{"formula": "ZnSeO3", "sg": "C2/m", "xc": "ML-r2SCAN meta-GGA", "G-modulus [GPa]": 22}